# Output of a DFT surrogate

At the ML-r2SCAN level, a neutral cadmium vacancy defect in CdGeMoO6 (P3) (in the cadmium-rich limit) shows a formation enthalpy of 6.33 eV.
According to ML-r2SCAN, a neutral niobium vacancy defect in Nb6Bi7 (R-3m) (in the niobium-rich limit) has a formation enthalpy of 0.84 eV.
According to ML-PBEsol, a neutral platinum vacancy defect in GdPtAl2 (Cmcm) (in the platinum-rich limit) has a formation enthalpy of 3.86 eV.
At the ML-HSE06 level, a neutral oxygen vacancy defect in SrLa2PbN6O20 (P2_1/c) (in the oxygen-rich limit) shows a formation enthalpy of 1.13 eV.
At the ML-r2SCAN level, a neutral Cd vacancy in LaCdCu6S7 (I212121) (Cd-rich) shows a formation enthalpy of 2.21 eV.
According to ML-r2SCAN, a neutral Re vacancy in ReZn5Al (Immm) (Re-rich) has a formation enthalpy of 1.29 eV.
According to ML-r2SCAN, a neutral nitrogen vacancy defect in Hf4InGaN2 (Pmmn) (in the nitrogen-rich limit) has a formation enthalpy of 4.10 eV.
At the ML-r2SCAN level, a neutral vanadium vacancy defect in CuFeO(VO4) (Pnma) (in the vanadium-rich limit) shows a formation enthalpy of 11.26 eV.